Estimates, from a fitted model

# ML-estimated static dielectric constant
Li1.08Ag0.92MoO4 = 8.0
Co0.2Ni1.8TeO4 = 10.4
SrLaInO4 = 21.9
Sr2TiSiO6 = 46.0
Ca5Ta2Nb2O15 = 34.0
Rb3WClO4 = 6.2
BaHfGe3O9 [P-6c2] = 9.2
Mn2MoSeO7 = 10.9
CaTi2O5 = 36.2
CdO9Sr3Ta2 = 34.3
KC3 = 5.3
LiBiMoWO8 = 29.7
Ba2In0.9Y0.1NbMo0.02O6.06 = 33.5
Pr2MnFeO6 = 21.7
Rb2Hg3Se4 [Ibam] = 13.6
K13Ag3Ir5O18 = 8.7
YbTl6B13O24 = 9.3
Fe0.6Co0.4N = 19.3
PbTiF6 = 21.7
Tb2MnSrO6 = 18.6
Sc2FeSe4 = 14.3
YbZrTa0.6P0.4O6 = 19.2
Rb3LaV2O8 = 11.4
Pb2NdTaO6 = 110
Cu4Cr6O13 = 11.9
Nd2Co2MoO7 [P-421m] = 18.8
KTa0.5Nb0.001O3.499 = 8.9
EuNa2O2N2 = 9.9
Rb4Fe3F10 = 7.4
Sm2MnFeO6 [P21/c] = 21.5
Ti1.5V0.5O3 = 22.0
NaMn5S8 = 14.3